Approximate values from a learned model for known or invented materials.

With ML-r²SCAN, we obtain for a (20-1)-oriented AlFe3Ni9Pt3 surface in P21, No. 4 a work function Φ of 4.9 eV.
With ML-r2SCAN+rVV10, we obtain for a cubic Li2O(111)/tetragonal AgGaSe2(110) stack (remark: this method failed a lab check) an ideal work of separation (W_sep) of 0.4 J/m^2.
With ML-r²SCAN, we obtain for the dilute limit of Ag doping in Cu a solution energy E_sol (elemental solute reference) of 0.6 eV.
Calculations on As2In3S4Sc7Se6 in P-1, No. 2 with ML-HSE06 yield a predicted energy gap of 0.8 eV.
With ML-r2SCAN+rVV10, we obtain for P-3m1 SrMg2Bi2(0001) on Fm-3m SrF2(111) (remark: this method failed a lab check) an ideal work of separation (W_sep) of 0.6 J/m^2.
Calculations on BaPt2GaSb in P4/nmm with ML-r²SCAN yield a formation enthalpy of -0.9 eV/atom.
With ML-r2SCAN+U, we obtain for the (001) surface of Ca2SnO3 in Immm an ionization potential of 4.2 eV.
Calculations on S-site Cl (ClS) in Bi4S9Y2 in P1, No. 1 with ML-r2SCAN+rVV10 with HSE06 band edges (remark: further charges may be stable) yield a (1+/0) donor level above the valence band of 1.7 eV.
Calculations on As2SiTe3Y6 in C2/m, No. 12 with ML-r2SCAN+rVV10 yield an elastic shear modulus of 47 GPa.
Calculations on RbIn2Bi3Pb7 in I4/mmm with ML-r2SCAN+rVV10 yield an elastic shear modulus of 11 GPa.
With ML-r2SCAN with HSE06's shift, we obtain for non-crystalline 50.3HfO2–32.7ZrO2–12.3Al2O3–4.7La2O3 (mol%) (remark: a learned potential made the glass; this method failed a lab check) a predicted Tauc bandgap Eg of 5.4 eV.
Calculations on a (11-1)-oriented Mo3Ti4 surface in C2/m, No. 12 with ML-r²SCAN yield a work function Φ of 3.6 eV.
Calculations on AgCl6LiSn in P-31c, No. 163 with ML-r2SCAN+rVV10 yield an elastic shear modulus of 11 GPa.
Calculations on a (100)-oriented Ag2F4Mg surface in P21/c, No. 14 with ML-RPBE yield a RPBE-calculated adsorption energy E_ads for CO of -0.5 eV.
Calculations on rhombohedral LaCuO2(01-12) deposited on cubic Li2O(111) with ML-r2SCAN+rVV10 with HSE06 band edges yield a ΔEv (LaCuO2 relative to Li2O) of 0.4 eV.
With ML-r²SCAN, we obtain for (Ac,Ge)Ox-inserted amorphous SiO2/HfO2 (inserted cations: 50% Ac, 50% Ge) (remark: a learned potential made the glass; this method failed a lab check; the HfO2 is largely crystalline) a threshold voltage shift of -0.41 V.